ML estimates:

ML-r²SCAN shifted to the HSE06 gap predicts that trigonal KLi2LaAs2 [P-3m1, no. 164] has a n_c(589 nm) of 3.52.
ML-r²SCAN shifted to the HSE06 gap predicts that tetragonal LaHfMgF9 [P422, no. 89] has a n_c(589 nm) of 1.45.
ML-r²SCAN+rVV10 shifted to the HSE06 gap predicts that orthorhombic Sr3AcSb2N [Immm, no. 71] has a n_c(589 nm) of 3.41.
ML-r²SCAN+U shifted to the HSE06 gap gives triclinic Li4CrW3Se12 [P1, no. 1] a n_c(589 nm) of 3.08.
ML-r²SCAN+rVV10 shifted to the HSE06 gap predicts that rhombohedral Cs4RbK3H8 [R-3m, no. 166] has a n_c(589 nm) of 1.72.
ML-r²SCAN shifted to the HSE06 gap predicts that GeBPN4 [R3] has a n_c(589 nm) of 1.98.
ML-r²SCAN shifted to the HSE06 gap gives KNaTeOF6 [P21/c] a n_c(589 nm) of 1.44.
ML-r²SCAN shifted to the HSE06 gap predicts that tetragonal Ca2ZnSi2O7 [P-42_1m, no. 113] has a n_c(589 nm) of 1.69.
ML-r²SCAN shifted to the HSE06 gap predicts that triclinic NdTiTaO6 [P-1, no. 2] has a n_c(589 nm) of 2.12.
ML-r²SCAN+rVV10 shifted to the HSE06 gap gives orthorhombic FrBa2US5 [Immm, no. 71] a n_c(589 nm) of 2.43.
ML-r²SCAN+U+rVV10 shifted to the HSE06 gap predicts that trigonal K2CdMnBr6 [P-3m1, no. 164] has a n_c(589 nm) of 1.87.
ML-r²SCAN shifted to the HSE06 gap predicts that Y3RhSe6 [R-3] has a n_c(589 nm) of 3.28.
ML-r²SCAN shifted to the HSE06 gap predicts that Rh2PrTaO6 [C2/m] has a n_c(589 nm) of 2.75.
ML-r²SCAN+rVV10 shifted to the HSE06 gap predicts that Ag14H8N6O4Pb [P21212] has a n_c(589 nm) of 2.90.
ML-r²SCAN shifted to the HSE06 gap gives orthorhombic In2SnWO8 [Cmmm, no. 65] a n_c(589 nm) of 2.26.
ML-r²SCAN shifted to the HSE06 gap gives orthorhombic Ni2H3F [Fddd, no. 70] a n_c(589 nm) of 2.34.